Machine-learning estimates, not calculations

| Crystal | Symmetry | System | Theory | Result |
|---|---|---|---|---|
| molybdenite (MoS2) | P63/mmc | Ga–Ti defect pair (Ga_Mo–Ti_Mo) | ML-HSE | association energy (E_F = E_v + E_g/2, positive = bound) -0.32 eV |
| h-BN | - | Ge–Si defect pair (Ge_B–Si_B) | ML-HSE | association energy (Ge_B[0] + Si_B[1+] → (Ge_B-Si_B)[1+], positive = bound) 0.26 eV |
| ordered Hf0.5Zr0.5O2 | Pc | La–C defect pair (La_Hf–C_i), an ordered alloy | ML-predicted HSE | association energy (La_Hf[1−] + C_i[0] → (La_Hf-C_i)[1−], positive = bound) 0.49 eV |
| monoclinic Ga2O3 | - | Te–Li defect pair (Te_O–Li_i) | ML-HSE | association energy (Te_O[4+] + Li_i[1+] → (Te_O-Li_i)[5+], positive = bound) -0.81 eV |
| diamond cubic Si | Fd-3m | Bi–Cl defect pair (Bi_Si–Cl_i) | estimated HSE | association energy (Bi_Si[1+] + Cl_i[1+] → (Bi_Si-Cl_i)[2+], positive = bound) -0.37 eV |
| anatase TiO2 | I41/amd | Fe on Ti's site next to Y on Ti's site | estimated HSE | association energy (neutral defects, positive = bound) 0.41 eV |
| 3C-SiC | - | As–Cl defect pair (As_C–Cl_C) | ML-predicted HSE | association energy (As_C[1+] + Cl_C[3+] → (As_C-Cl_C)[4+], positive = bound) -1.34 eV |
| ZB GaAs | - | Se–Sn defect pair (Se_As–Sn_Ga) | surrogate HSE | association energy (Se_As[1+] + Sn_Ga[1+] + 2 e⁻ → (Se_As-Sn_Ga)[0], positive = bound) 0.16 eV |
| wurtzite AlN | P63mc | Sc–Sn defect pair (Sc_Al–Sn_Al) | ML-predicted HSE | association energy (Sc_Al[0] + Sn_Al[1+] → (Sc_Al-Sn_Al)[1+], positive = bound) -0.02 eV |
| MgO | Fm-3m | P on Mg's site next to interstitial O | ML-predicted HSE | association energy (P_Mg[3+] + O_i[0] → (P_Mg-O_i)[3+], positive = bound) 0.5 eV |
| tetragonal SrTiO3 | I4/mcm | As on Sr's site next to interstitial C | ML-HSE | association energy (As_Sr[1+] + C_i[4+] → (As_Sr-C_i)[5+], positive = bound) 1.36 eV |
| wurtzite GaN | P63mc | I on N's site next to Mn on Ga's site | surrogate HSE | association energy (I_N[2+] + Mn_Ga[0] → (I_N-Mn_Ga)[2+], positive = bound) 0.89 eV |